# A fitted model's guesses for materials that may not exist

When Br₂O₇Si (No. 14) is calculated with ML-HSE06+D3, the energy of formation is -0.6 eV/atom.
When Pd₃SSeTl₂ (No. 164) is calculated with ML-r²SCAN, the predicted band gap is 0.0 eV.
We ran ML-r2SCAN+rVV10 with HSE06 band edges on an Ar(111)/KBr(100) stack and found that its valence offset (film less substrate) is -4.5 eV.
When a dilute Se solute in Ni (P4132) is calculated with ML-r²SCAN, the heat of solution from its element is 0.4 eV.